Estimated by a model fitted to DFT

ML-r2SCAN+rVV10 gives a LaOS (110)/CaO2H2 (0001) junction an ideal work of separation (W_sep) of 0.8 J/m2.